These notes report only estimates from a machine-learned model of what the named methods would give, not calculations or measurements. Some random noise has been added.

The ML-estimated r2SCAN data give the best-site segregation energy (interface minus semiconductor interior) for the Fe_i defect at an interface site in the CuGa2/Si(111) stack (remark: an idealized interface) as about -1.1 eV.
We consider substitutional Al at the interface of Sn on Ge(001) (remark: an idealized interface), for which the ML-estimated r2SCAN energy of segregation (dopant at the optimal interface site minus dopant in the semiconductor) is -0.6 eV.
Modelling an interstitial S atom at the plane of contact between IrSn2 and Si(110) (remark: an idealized interface) with ML-estimated r2SCAN, one finds that the segregation energy (negative when the best interface site is more stable than a site inside the semiconductor) is about -1.5 eV.
In this work, the segregation energy per dopant atom for the Ti3Sb/Si(001) heterointerface hosting a single Mo interstitial (remark: an idealized interface) at the ML-estimated r2SCAN level is about -2.2 eV.
If ML-estimated r2SCAN is used for the Na_i defect at the interface of Ge(111) with an overlayer of Ni2Si (remark: an idealized interface), the resulting dopant segregation energy (positive if the dopant prefers the semiconductor interior to every interface site) is -1.7 eV.
For substitutional Mg sitting between the NiGe film and the Si(110) surface (remark: an idealized interface), we find the ML-estimated r2SCAN energy of segregation (dopant at the optimal interface site minus dopant in the semiconductor) to be -3.2 eV.
